Values estimated by a neural network for real and hypothetical materials

When monoclinic Br6 Cl1 Nb3 S1 in Cm, no. 8 is calculated with ML-r²SCAN+rVV10, the effective mass of a hole (m*_h) is 7.2 m0.
When tetragonal Ga1 Nb1 O6 Sn1 in I-4, no. 82 is calculated with ML-DFT (r2SCAN), the effective mass of a hole (m*_h) is 2.89 m0.
When triclinic C17H18N4S in P-1, no. 2 is calculated with ML-r²SCAN+rVV10, the effective mass of a hole (m*_h) is 10.2 m0.
When Cs2Sr3Br8 in C2/m is calculated with ML-r²SCAN+rVV10, the effective mass of a hole (m*_h) is 8.6 m0.